ML-r2SCAN+rVV10 gives the (01-12) facet of lithium titanium sulfide LiTi2S4 [P-3m1] a specific surface energy of 0.53 J m⁻².